Q: What does ML-r²SCAN give for Al3Ni2Ag6IrPd9 (C2)?
A: The Debye temperature TD is 285 K.

Q: What does ML-r²SCAN give for BeSi4O9 (P42)?
A: The Debye temperature TD is 600 K.

Task: estimate the ML-r²SCAN result for LaGdCrCo3B6 (P-3m1).
Answer: Debye temperature TD 570 K

Task: estimate the ML-r2SCAN+rVV10 result for Sr6CuNiPt (P-31m).
Answer: Debye temperature TD 166 K